ML-r2SCAN+U gives Ba₄Mn₆Ag₄TeO₂₀ (Cm) (at T = 300 K) a κ_lat without phonon-isotope scattering of 1.2 W/m·K. ML-r2SCAN gives Mn₃Co₃O₂F₁₆ (P1̄) (at T = 300 K) a κ_lat without phonon-isotope scattering of 4 W/m·K. ML-r2SCAN+U gives BaFe(SO₄)₂ (P1̄) (at T = 300 K) a κ_lat without phonon-isotope scattering of 1.5 W/m·K. ML-r2SCAN predicts that LaMg₃N₃ (I4₁32) has a directionally averaged lattice thermal conductivity κl at 300 K for a monoisotopic composition (Peierls–Boltzmann equation, r2SCAN) of 5 W/m·K. ML-r2SCAN gives NdY₁₂AlTeO₂₆ (C2) (temperature: 300) a directionally averaged lattice thermal conductivity κl at 300 K for a monoisotopic composition (Peierls–Boltzmann equation, r2SCAN) of 7 W/m·K. ML-r2SCAN+U predicts that Dy₂CrSbO₇ (C2/c) (at T = 300 K) has a κ_lat without phonon-isotope scattering of 4 W/m·K. ML-r2SCAN predicts that GeSiTe₃ (P1̄) (at T = 300 K) has a κ_lat without phonon-isotope scattering of 0.8 W/m·K. ML-r2SCAN gives Ba₄PuO₆ (R3̄c) a directionally averaged lattice thermal conductivity κl at 300 K for a monoisotopic composition (Peierls–Boltzmann equation, r2SCAN) of 2.0 W/m·K.